| Formula | Theory | Remark | Work of separation [J/m2] |
|---|---|---|---|
| W2B (101) with a Pd (111) overlayer | ML-r2SCAN+rVV10 | this method failed a lab check | 4.90 |
| Mo(110) on BaF2(111) (fluorite structure) | ML-r2SCAN+rVV10 | this method failed a lab check | 0.65 |
| Pt3Sn(111) on ZrN(001) (rock salt structure) | ML-r2SCAN+rVV10 | this method failed a lab check | 3.03 |
| Pb(111) on SrHfO3(001) (orthorhombic perovskite structure) | ML-r2SCAN+rVV10 | this method failed a lab check | 0.59 |
| Co(0001) on PtSi(210) (MnP structure) | ML-r2SCAN+rVV10 | this method failed a lab check | 3.16 |
| IrSi (011) with a Ni (111) overlayer | ML-r2SCAN+rVV10 | this method failed a lab check | 3.78 |
| ZnTiO3 (10−14) with a W (110) overlayer | ML-r2SCAN+rVV10 | this method failed a lab check | 2.08 |
| Y2Si2O7 (111) with a Pb (111) overlayer | ML-r2SCAN+rVV10 | this method failed a lab check | 0.42 |
| VSi2 (11−21) with a CuZn (110) overlayer | ML-r2SCAN+rVV10 | this method failed a lab check | 2.75 |
| NaF (001) with a Ru (0001) overlayer | ML-r2SCAN+rVV10 | this method failed a lab check | 0.44 |
| TiSi-terminated Ti5Si3 (0001) with an Ir (001) overlayer | ML-r2SCAN+rVV10 | this method failed a lab check | 5.55 |
| Pt-terminated PtCoO2 (0001) with an In (101) overlayer | ML-r2SCAN+rVV10 | this method failed a lab check | 4.05 |
| LaScO3 (100) with an In (101) overlayer | ML-r2SCAN+rVV10 | this method failed a lab check | 0.78 |
| V-terminated V2AlC (0001) with a Pt (111) overlayer | ML-r2SCAN+rVV10 | this method failed a lab check | 6.10 |
| VN (001) with a Re (0001) overlayer | ML-r2SCAN+rVV10 | this method failed a lab check | 2.73 |
| Sn-terminated Zr2SnC (0001) with a Ti (0001) overlayer | ML-r2SCAN+rVV10 | this method failed a lab check | 3.59 |
| LiAlO2 (100) with a Pb (111) overlayer | ML-r2SCAN+rVV10 | this method failed a lab check | 0.33 |
| Nb-terminated Nb2AlC (0001) with an Au (111) overlayer | ML-r2SCAN+rVV10 | this method failed a lab check | 4.22 |
| corundum-structured Ga2O3 (11−20) with a Mg (0001) overlayer | ML-r2SCAN+rVV10 | this method failed a lab check | 1.85 |
| TiSi-terminated Ti5Si3 (10−11) with a Bi (0001) overlayer | ML-r2SCAN+rVV10 | this method failed a lab check | 1.47 |
| 4H-structured SiC (11−20) with a Cu3Au (111) overlayer | ML-r2SCAN+rVV10 | this method failed a lab check | 2.50 |
| MoC (10−11) with a Ca (111) overlayer | ML-r2SCAN+rVV10 | this method failed a lab check | 2.19 |
| Bi(0001) on Zr-ended SrZrO3(101) (orthorhombic perovskite structure) | ML-r2SCAN+rVV10 | this method failed a lab check | 0.43 |
| polar orthorhombic hafnia-structured ZrO2 (100) with a Cu3Au (111) overlayer | ML-r2SCAN+rVV10 | this method failed a lab check | 0.88 |